Surrogate-model predictions

According to estimated HSE06, a pair made of K at an interstitial site and a Zn-for-Si substitution in quartz (SiO2) (space group P3_221) has a pairing energy for (Zn_Si–K_i)^{-1} formed from Zn_Si^{-2} + K_i^{+1} (positive = bound) of 2.65 eV.

According to estimated HSE06, a pair made of a Zn-for-Ga substitution and a Cu-for-Ga substitution in hexagonal GaN has a pairing energy for neutral pair from neutral constituents (positive = bound) of 0.43 eV.

According to estimated HSE06, a pair made of Fe at an interstitial site and a Mo-for-Hf substitution in baddeleyite-type HfO2 has a pairing energy for E_F at the CBM (positive = bound) of 0.6 eV.